Surrogate-model predictions for known or invented materials (not calculations):

Formula, Space group, System, Method, Result
BaAs2O6, P-31m, at 300 K, ML-r²SCAN, coherence contribution to lattice thermal conductivity in percent 2.0
rhombohedral Ce4Mg3Al, R-3m, -, ML-r²SCAN, reflectivity for light of wavelength 450 nm 54.5 %